# Learned estimates of DFT results (not simulated directly)

SiBiSe3 [P21/m], (20-1) surface; ML-r2SCAN+rVV10; surface energy γ 0.19 J/m²
(11-2) triclinic Sr3InRuO6 surface [P-1]; ML-r²SCAN; surface energy γ 1.01 J/m²
Cu2SnSiS4 [Pbcn], (101) surface; ML-r²SCAN; surface energy γ 0.26 J/m²
(114) tetragonal CsLiHgSe2 surface [I-4m2]; ML-r2SCAN+rVV10; surface energy γ 0.40 J/m²
(120) orthorhombic LiInTe2 surface [Pna21]; ML-r²SCAN; surface energy γ 0.30 J/m²
(01-18) rhombohedral ordered Mg0.5Cd0.5Te0.5Se0.5 surface [R3m]; ML-r2SCAN+rVV10; surface energy γ 0.47 J/m²
(001) orthorhombic YbFe6Ga6 surface [Immm]; ML-GGA-PBEsol; surface energy γ 1.86 J/m²
CaMg7Ni16O32 [I-42m], (001) surface; ML-r2SCAN+U; surface energy γ 1.23 J/m²